ML estimates for real and hypothetical materials (not first-principles results)

Compound; Space group; System; Functional; CBM depth below vacuum [eV]
Sn6H6CuN8O4(10-2) slab; P21/c; from the bulk band edges; ML-r²SCAN+rVV10; 3.9
Mn6FeW2O15; P1; (001) surface, from the bulk band edges; ML-HSE06 hybrid DFT; 3.9